Surrogate-model predictions

Crystal & Theory & Remark & Work of separation [J/m²] \\
\hline
tetragonal CoPt(001)/cementite-type Cr$_3$C(010) & ML-r2SCAN+rVV10 & - & 6 \\
D8m W$_5$Si$_3$(101)/orthorhombic Nb$_3$B$_4$(001) & ML-r2SCAN+rVV10 & - & 4.5 \\
hexagonal NbSe$_2$(0001)/orthorhombic Ca$_2$Si(001) & ML-r2SCAN+rVV10 & this method failed a lab check: work of separation & 1.4 \\
cubic ScAl$_3$(111)/cubic ZnSe(110) & ML-r2SCAN+rVV10 & this method failed a lab check: work of separation & 1 \\
MgCu2-type HfMo$_2$(110)/rhombohedral ZnTiO$_3$(10-14) & ML-r2SCAN+rVV10 & this method failed a lab check: work of separation & 3.2 \\
P4/mmm TiAl(001) on Fm-3m SnF3(100) & ML-r2SCAN+rVV10 & this method failed a lab check: work of separation & 3.3 \\
Pt(001) in contact with MgSiN$_2$(100) (β-NaFeO2 type) & ML-r2SCAN+rVV10 & this method failed its lab check & 2.5 \\
orthorhombic NiSi(001)/D0a Cu$_3$Al(001) & ML-r2SCAN+rVV10 & - & 2.9 \\
P6/mmm HfB2(10-11) on Pnma Li3PO4(101) & ML-r2SCAN+rVV10 & this method failed a lab check: work of separation & 0.8 \\
tetragonal Ba$_2$Nb$_5$O$_9$(001)/rhombohedral KErTe$_2$(10-14) & ML-r2SCAN+rVV10 & this method failed a lab check: work of separation & 0.9 \\
tetragonal PrSF(001)/cubic Cu$_3$TaS$_4$(100) & ML-r2SCAN+rVV10 & - & 0.9 \\
body-centered cubic Ta(110)/tetragonal WB(001) & ML-r2SCAN+rVV10 & - & 5.6 \\
I4/mmm In(001) on I4/mcm Hf2Ge(211) & ML-r2SCAN+rVV10 & - & 2.2 \\
face-centered cubic Al(111)/tetragonal SrS$_2$(100) & ML-r2SCAN+rVV10 & this method failed a lab check: work of separation & 1.2 \\
CuAu-I-type MnPt(101)/NaCl-type KH(100) & ML-r2SCAN+rVV10 & this method failed a lab check: work of separation & 0.9 \\
tetragonal Mo$_2$N(100)/orthorhombic PtGe$_2$(010) & ML-r2SCAN+rVV10 & - & 2.6 \\